Surrogate-model predictions for known or invented materials (not first-principles results):

| formula | method | remark | result |
|---|---|---|---|
| KTaO3/SrZr0.25Sn0.75O3 on BiInO3(001) | an ML model of a dielectric-dependent hybrid + SOC | this method failed a lab check | conduction band lineup (SrZr0.25Sn0.75O3 measured from KTaO3) 1.07 eV |
| interface of KNbO3 with PbSnO3 on a (001) AgNbO3 substrate | an ML model of a dielectric-dependent hybrid + SOC | this method failed a lab check | conduction band lineup (PbSnO3 measured from KNbO3) 0.77 eV |
| interface of β-Al0.25In0.5Ga1.25O3 with β-(InxGa1−x)2O3 (x = 0.125) on a (001) β-Al0.75Ga1.25O3 substrate | an ML model of a dielectric-dependent hybrid + SOC | this method failed a lab check | conduction band lineup (β-In0.25Ga1.75O3 measured from β-Al0.25In0.5Ga1.25O3) 0.07 eV |
| interface of β-AlGaO3 with β-Ga2O3 on a (−201) β-Al0.5In0.25Ga1.25O3 substrate | an ML model of a dielectric-dependent hybrid + SOC | this method failed a lab check | conduction band lineup (β-Ga2O3 measured from β-AlGaO3) -0.82 eV |
| interface of SrZrO3 with YScO3 on a (001) KTaO3 substrate | an ML model of a dielectric-dependent hybrid + SOC | this method failed a lab check | conduction band lineup (YScO3 measured from SrZrO3) 1.26 eV |
| interface of LaScO3 with PbSnO3 on a (001) LaAl0.25Sc0.75O3 substrate | an ML model of a dielectric-dependent hybrid + SOC | this method failed a lab check | conduction band lineup (PbSnO3 measured from LaScO3) -2.55 eV |
| interface of Sr0.5Pb0.5Hf0.25Ti0.75O3 with K0.5Ag0.5Ta0.75Sb0.25O3 on a (001) BaTiO3 substrate | an ML model of a dielectric-dependent hybrid + SOC | this method failed a lab check | conduction band lineup (K0.5Ag0.5Ta0.75Sb0.25O3 measured from Sr0.5Pb0.5Hf0.25Ti0.75O3) 0.16 eV |
| interface of β-(AlxGa1−x)2O3 (x = 0.375) with β-AlGaO3 on a (010) β-Al0.5In0.5GaO3 substrate | an ML model of a dielectric-dependent hybrid + SOC | this method failed a lab check | conduction band lineup (β-AlGaO3 measured from β-Al0.75Ga1.25O3) 0.29 eV |
| interface of PbHfxSn1−xO3 (x = 0.25) with CaxPb1−xHfO3 (x = 0.5) on a (001) LaYO3 substrate | an ML model of a dielectric-dependent hybrid + SOC | this method failed a lab check | conduction band lineup (Ca0.5Pb0.5HfO3 measured from PbHf0.25Sn0.75O3) 1.53 eV |
| interface of CaHfO3 with LaxY1−xScO3 (x = 0.5) on a (001) KNbO3 substrate | an ML model of a dielectric-dependent hybrid + SOC | this method failed a lab check | conduction band lineup (La0.5Y0.5ScO3 measured from CaHfO3) 0.17 eV |
| interface of CaSnO3 with K0.5Ag0.5Ta0.75Nb0.25O3 on a (001) SrTiO3 substrate | an ML model of a dielectric-dependent hybrid + SOC | this method failed a lab check | conduction band lineup (K0.5Ag0.5Ta0.75Nb0.25O3 measured from CaSnO3) -0.97 eV |
| interface of β-Al1.25In0.5Ga0.25O3 with β-(AlxIn1−x)2O3 (x = 0.75) on a (−201) β-Al0.5Y0.5GaS3 substrate | an ML model of a dielectric-dependent hybrid + SOC | this method failed a lab check | conduction band lineup (β-Al1.5In0.5O3 measured from β-Al1.25In0.5Ga0.25O3) 0.40 eV |